README: all listed values are machine-learned estimates of what the stated method would give and should not be cited as calculations or measurements. Some random noise has been added.

The value we adopt for the estimated DFT-r2SCAN dopant segregation energy (positive if the dopant prefers the semiconductor interior to every interface site) of Mo at an interstitial site at the buried interface of vanadium digermanide (CrSi2 type)-covered silicon(001) (remark: an idealized interface) is -1.1 eV.
For reference, the estimated DFT-HSE06 neutral-pair binding energy for the Fe adatom and Sb on the S sublattice side by side in molybdenum disulfide monolayer is 1.5 eV.
Here the dopant segregation energy (positive if the dopant prefers the semiconductor interior to every interface site) for C on the Si sublattice at the interface of chromium on silicon(111) (remark: an idealized interface) is given by estimated DFT-r2SCAN as about -1.04 eV.
The entry for FeB-type titanium monoboride (101) coated with magnesium(0001), with O at 1.7 atoms per nm² at the boundary (remark: this method has passed no lab check, and failed one on pairs that react) records the estimated r²SCAN+rVV10 work of separation as 2.1 J/m².
The estimated DFT-HSE06 binding energy (positive if they attract) (between neutral defects) for a substitutional Ru impurity at the Ge site neighboring a substitutional Y impurity at the Si site (Ru$_\text{Ge}$–Y$_\text{Si}$) in zinc blende Si$_{0.5}$Ge$_{0.5}$ (F-43m, cubic, ordered arrangement of the alloy atoms) is about 1.8 eV.
Turning to Sb on the Al site paired with a vacancy on the Al sublattice in θ-aluminum oxide (C2/m, monoclinic), the estimated DFT-HSE06 binding energy (positive if they attract) (between neutral defects) amounts to 7.35 eV.
For a Zn–Al defect pair (Zn_Ge–Al_i) in zincblende SiGe (chemically ordered alloy), estimated DFT-HSE06 gives the pair binding energy (energy cost of separating the pair) for neutral defects as 2.4 eV.
Note on Au on Si's site next to Na on Si's site in zinc-blende SiGe (F-43m, an ordered alloy): binding energy (positive if they attract) (between neutral defects) with estimated DFT-HSE06 is about 0.7 eV.
Entry for Sn occupying one Si site at the interface of vanadium nitride on silicon(110) (remark: an idealized interface): estimated DFT-r2SCAN interface segregation energy (referenced to the dopant inside the semiconductor, negative if the best interface site attracts it) = -0.63 eV.
Q: What is the estimated DFT-r2SCAN impurity-modified work of separation for titanium disilicide (010) (C49 type) coated with aluminum(111), with Cl at an areal density of 4.8 nm^-2 at the boundary (remark: not checked against measurements)? A: 0.45 J/m².
Based on estimated DFT-r2SCAN, the solute segregation energy (energy with the dopant at its preferred interface site less that with it in the semiconductor) for substitutional Al on the Si site sitting between the iridium oxide (rutile type) film and the silicon(001) surface (remark: an idealized interface) is estimated at -1.2 eV.
With estimated DFT-HSE06, the binding energy (positive if they attract) (between neutral defects) for a Mg–Mn defect pair (Mg_Si–Mn_Si) in zincblende Si0.5Ge0.5 (atomically ordered alloy) is about 0.7 eV.
Turning to a Co–Co defect pair (Co_i–Co_i) in cubic BAs, the estimated DFT-HSE06 binding energy (positive if they attract) (between neutral defects) amounts to about 1.06 eV.
The value we adopt for the estimated DFT-r2SCAN bulk-to-interface segregation energy of an interstitial Ta atom in the interfacial region of amorphous Ta0.9Nb0.1O2.5/silicon(001) (remark: an idealized interface; a learned potential made the glass) is 0.1 eV.
For a system consisting of bismuth(0001) on A-type sesquioxide-type lanthanum oxide (0001) with B at a coverage of 1 ML where the two meet (remark: this method failed a lab check: a work of adhesion's change between two substrates), the estimated r²SCAN+rVV10 relaxed separation work is 0.2 J/m².
Estimated DFT-HSE06 binding energy of the complex (neutral pair from neutral constituents, positive if bound) for V$_{Zn}$–P$_{S}$ in zincblende ZnS: about 1.1 eV.
